These calculated values have been blurred a little, so none is exact

[approximate r2SCAN] HfO2 in P21/c, Ti migration by the vacancy mechanism, monoclinic, on Hf's site, paired with a vacancy of Hf, charge -4: E_mig along [0 0 1] = 2.24 eV
[approximate HSE06] cubic In2O3, pair made of a N substitutional on O and a Mg substitutional on In: double donor level (2+/1+) above Ev = 2.08 eV
[approximate HSE06] wurtzite GaN in P63mc, pair made of the Ga vacancy and a Fe substitutional on Ga: donor level (1+/0) above Ev = -0.03 eV
[approximate HSE06] 4H-SiC, pair made of F in an interstitial position and a B substitutional on C: pair binding energy (positive = bound) for neutral pair from neutral constituents = 3.46 eV